ML estimates (not first-principles results).

Formula; Method; Remark; Result
InAs–HgxCd1−xSe (x = 0.1875) heterointerface, pseudomorphic on ZnTe(001); ML-HSE06 + spin-orbit coupling; this method failed a lab check; CBM of Hg0.1875Cd0.8125Se relative to InAs 0.09 eV
Al0.0625Ga0.9375As0.4375Sb0.5625/Al0.4375Ga0.5625As0.1875Sb0.8125 on InP(001); ML-HSE06 + spin-orbit coupling; this method failed a lab check; CBM of Al0.4375Ga0.5625As0.1875Sb0.8125 relative to Al0.0625Ga0.9375As0.4375Sb0.5625 0.41 eV